Learned estimates of DFT results for possibly hypothetical materials (not calculations):

## TaN2H (No. 19), (101) surface, from the bulk band edges
ML-HSE06 hybrid DFT results
ionization potential: 6.3 eV

## C20H36NiS8 (P-1), (010) surface, from the bulk band edges
ML-HSE06 hybrid DFT results
ionization potential: 4.5 eV